Estimates for ideal, clean interfaces

Pm-3m LuPd(100) on Pna21 MgGeN2(100) by ML-estimated r2SCAN+rVV10 (remark: this method failed a lab check: work of separation) => interface separation energy 2.91 J/m^2
P63/mmc NiSb(10-10) on Im-3m Cs(110) by ML-estimated r2SCAN+rVV10 => interface separation energy 1.04 J/m^2